Machine-learning estimates, not calculations

With ML-r2SCAN+rVV10, we obtain for a CoB(210)/Li(100) junction an interface separation energy of 2.44 J m⁻².
Calculations on a SrMg(100)/ScAl3(111) junction with ML-r2SCAN+rVV10 yield an interface separation energy of 1.58 J m⁻².
Calculations on a Lu(0001)/Co2Al9(011) junction with ML-r2SCAN+rVV10 yield an interface separation energy of 3.32 J m⁻².
With ML-r2SCAN+rVV10, we obtain for a Zr5Si3(10-10)/tetragonal MoO2(100) junction an interface separation energy of 3.04 J m⁻².
With ML-r2SCAN+rVV10, we obtain for a cubic La(111)/LaB6(111) junction an interface separation energy of 2.13 J m⁻².
Calculations on Au(111) on top of cubic perovskite-type SrVO3(110) with ML-r2SCAN+rVV10 (remark: this method has passed no lab check, and failed one on pairs that react) yield a work of interfacial separation per unit area of 0.79 J m⁻².
Calculations on Fm-3m Al(100) on Fm-3m NiSi2(111) with ML-r2SCAN+rVV10 yield an interface separation energy of 1.72 J m⁻².
Calculations on a NbRh3(100)/Mo2N(101) junction with ML-r2SCAN+rVV10 yield an interface separation energy of 4.9 J m⁻².
With ML-r2SCAN+rVV10, we obtain for R-3m RbHoS2(0001) on R3m MoS2(0001) an interface separation energy of 0.23 J m⁻².
Calculations on an Al(111)/hexagonal CdSe(10-10) junction with ML-r2SCAN+rVV10 (remark: this method failed a lab check: work of separation) yield an interface separation energy of 0.7 J m⁻².
Calculations on a MoC(11-20)/RhSi(111) junction with ML-r2SCAN+rVV10 yield an interface separation energy of 4.16 J m⁻².
Calculations on a Ta5N6(0001)/Nb5N6(0001) junction with ML-r2SCAN+rVV10 yield an interface separation energy of 5.48 J m⁻².